Machine-learning estimates, not calculations

Calculations on Cd on the Si site paired with a Si vacancy in charge state -3 in 4H-SiC with estimated HSE06 yield a migration barrier of 3.31 eV. Calculations on the +2 state of vacancy-assisted Mo on Zn sites (with V_Zn) in ZnS (zinc-blende) with ML-r2SCAN yield a hopping barrier for long-range diffusion of 1.83 eV. With ML-r2SCAN, we obtain for diffusing Nb interstitials, q = +1 in rutile GeO2 a migration energy of 1.48 eV. With ML-estimated r2SCAN, we obtain for substitutional Zr on the Ga sublattice diffusing with a Ga vacancy, q = -1 in GaSb (space group F-43m) (zinc-blende) a migration barrier of 1.78 eV. Calculations on interstitial Ti atoms with charge 0 in GaN (space group P63mc) (wurtzite) with estimated r2SCAN yield a migration barrier of 1.96 eV. Calculations on Hf migration by the interstitial mechanism in ZnSe (space group F-43m) (zinc-blende, charge +2) with surrogate r2SCAN yield a hopping barrier for long-range diffusion of 1.47 eV. Calculations on interstitial B with charge +1 in ZnO (wurtzite) with ML-predicted HSE06 yield a migration barrier of 1.16 eV. With estimated r2SCAN, we obtain for migration of interstitial W in ZrO2 (space group P21/c) (monoclinic, charge +4) a migration energy of 2.51 eV. Calculations on migration of interstitial arsenic in HfO2 (space group Pca21) (polar orthorhombic, charge 0) with estimated r2SCAN yield a hopping barrier for long-range diffusion of 1.08 eV. With ML-r2SCAN, we obtain for P(Ti) diffusing via V(Ti) in TiC (space group Fm-3m) (rock-salt) a migration barrier of 4.88 eV. Calculations on mobile interstitial Ti in charge state 0 in BeO (wurtzite) with estimated r2SCAN yield a migration barrier of 1.33 eV. With surrogate HSE06, we obtain for P migration by the interstitial mechanism in Cu2O (space group Pn-3m) (cuprite, charge +5) a migration barrier of 1.67 eV. Calculations on argon migration by the interstitial mechanism in InGaZnO4 (space group P2/m) (ordered crystalline, charge 0) with estimated r2SCAN yield a migration barrier of 0.91 eV. With ML-predicted HSE06, we obtain for the +1 state of N in interstitial configuration in ZnTe (space group F-43m) (zinc-blende) a migration barrier of 1.02 eV. With ML-r2SCAN, we obtain for As_N–V_N pair [-1] in AlN (space group P63mc) (wurtzite) an activation energy for migration of 4.93 eV. With estimated HSE06, we obtain for Cr atom at an interstitial site carrying total charge +1 in CaF2 (space group Fm-3m) (fluorite-type) a diffusion barrier of 1.83 eV. With ML-r2SCAN, we obtain for interstitially diffusing Bi, q = +1 in Ge (diamond-cubic) a rate-limiting migration barrier of 1.16 eV. Calculations on interstitial Fe diffusion in GaAs (space group F-43m) (zinc-blende, charge 0) with ML-estimated HSE06 yield a hopping barrier for long-range diffusion of 0.53 eV. Calculations on Hf on Si moving with a neighbouring V_Si in charge state -2 in Si (diamond-cubic) with estimated r2SCAN yield a migration enthalpy of 2.17 eV. With ML-HSE06, we obtain for the interstitial Al atom with charge -1 in C (diamond-cubic) a hopping barrier for long-range diffusion of 3.19 eV. With estimated r2SCAN, we obtain for the -3 state of Cd on the Y site paired with a Y vacancy in Y2O3 (space group Ia-3) (bixbyite) an activation energy for migration of 2.44 eV. With ML-predicted r2SCAN, we obtain for mobile interstitial C [+2] in Al2O3 (θ-phase) a migration barrier of 1.3 eV. Calculations on the interstitial Br atom with charge +3 in Ga2O3 (space group C2/m) (β-phase) with ML-estimated r2SCAN yield a migration energy of 0.73 eV. Calculations on diffusing B interstitials [0] in GaP (zinc-blende) with ML-r2SCAN yield a migration enthalpy of 0.88 eV.